Machine-learning estimates for materials that may not exist:

| Compound | Space group | System | Functional | Remark | Result |
|---|---|---|---|---|---|
| SrGeF6 | P2_1/c | - | ML-r2SCAN | - | conduction-band effective mass 0.65 m₀ |
| Nb(110)/ZnGa2O4(001) stack | - | - | ML-r²SCAN+rVV10 with HSE06 band edges | - | n-type Schottky barrier 0.34 eV |
| monolayer HfS2 on TiTe2 | - | - | ML-r²SCAN+rVV10 with HSE06 band edges | this method failed a lab check | n-type Schottky barrier 0.29 eV |
| SrVO4H | Pc | (010)-oriented surface | ML-r²SCAN+rVV10 | - | surface energy 0.69 J/m2 |
| Sn8Mg8Sb4As9N3 | R3 | - | ML-r2SCAN | - | predicted band-gap energy 0.35 eV |
| Ag3TaS4 | P-43m | (100) surface | an ML model of the study of adsorption in HSE06+D4 (starting from r²SCAN's structures) | - | H adsorption energy (HSE06+D4) 0.88 eV |
| Mg3MoN4 | Fmm2 | - | ML-r2SCAN | - | conduction-band effective mass 0.89 m₀ |
| glassy ZnAlOxNy (Zn:Al = 97:3, O:N = 86:14) | - | - | ML-r2SCAN | a learned potential made the glass | low-frequency dielectric constant 12.5 |
| Si in Co at 550 K | - | - | ML-r2SCAN | - | grain-boundary segregation free energy ΔG_seg -0.29 eV |
| melt-quenched amorphous Zr0.52La0.44Si0.04 | - | - | ML-r2SCAN | a learned potential made the glass; the modulus is about 15% above a fully relaxed glass's | Young's modulus 39.2 GPa |
| NiNb2TeO8 | Cmmm | - | ML-r²SCAN+U | - | compression modulus 174 GPa |
| Sc6GeN2S3 | C2/m | - | ML-r2SCAN | - | ħω_p 3.42 eV |
| KCuHf2Se5 | Cmcm | (131) surface | ML-r²SCAN+rVV10 | - | VBM depth below vacuum 5.12 eV |
| TlLa2CuSe4 | Cmcm | - | ML-HSE06 | - | enthalpy of formation -1.58 eV per atom |
| Au alloyed with Nb (T = 900 K) | - | - | ML-r2SCAN | - | grain-boundary segregation free energy ΔG_seg -0.18 eV |
| PuTlCl6 | R-3 | - | ML-r²SCAN+rVV10 | - | predicted band-gap energy 0.84 eV |
| ZnMnO3 | P-1 | - | ML-r²SCAN+U | - | conduction-band effective mass 2.39 m₀ |
| Cd2SiO4 | Pnma | (210)-oriented surface | ML-r2SCAN | - | VBM depth below vacuum 6.71 eV |
| K3TaO4 | C2/c | neutral Ta vacancy, Ta-rich | ML-r2SCAN | - | formation energy 13.33 eV |
| Ru3Sn6Nb28C24 | C2/m | (31-2)-oriented surface | ML-r²SCAN+rVV10 | - | work function φ 3.97 eV |
| PtTa7B8 | Pmmm | - | ML-r2SCAN | - | compression modulus 301 GPa |
| interface between Mg3Ru and amorphous HfSiO4 | - | - | ML-r2SCAN | a learned potential made the glass; this method failed a lab check | effective work function of the metal on the dielectric 3.68 eV |
| In2Li2Na2Te3O2 | P2_1/c | - | ML-HSE06 | - | predicted band-gap energy 2.26 eV |
| Na4CaLaSbTe2Se | P3m1 | - | ML-G0W0 with spin-orbit coupling | - | predicted band-gap energy 1.83 eV |
| RbF(100) [Fm-3m]/MnSe(100) [Fm-3m] interface | - | - | ML-r²SCAN+rVV10 | this method failed a lab check | W_sep 0.49 J/m2 |
| interface between CaCd and amorphous Al2O3, interfacial oxygen 2 nm⁻² | - | - | ML-r2SCAN | a learned potential made the glass; this method failed a lab check | effective work function of the metal on the dielectric 3.39 eV |
| Y2Sr3F12 | P4/mbm | - | ML-r2SCAN | - | shear modulus 34.8 GPa |
| InP/AlAs0.125Sb0.875 on GaAs0.0625Sb0.9375(001) | - | - | ML-HSE06 + spin-orbit coupling | this method failed a lab check | ΔEc (second layer relative to the first layer) 0.91 eV |
| interface between crystalline Mo3HfC4 and amorphous Al2O3, interfacial oxygen 2 nm⁻² | - | - | ML-r2SCAN | a learned potential made the glass | work per unit area to separate the interface without relaxation 2.55 J/m2 |
| CsAs2S3 | Pmmn | neutral point defect V_Cs, μ_Cs at the Cs-rich limit | ML-r2SCAN | - | formation energy 4.06 eV |
| monolayer PdSe2 on Cu(111) | - | - | ML-r²SCAN+rVV10 with HSE06 band edges | this method failed a lab check | n-type Schottky barrier 0.91 eV |
| glassy TaSiAlLaOxNy (Ta:Si:Al:La = 35:34:24:7, O:N = 83:17) | - | - | ML-r2SCAN | a learned potential made the glass | energy of formation -2.67 eV per atom |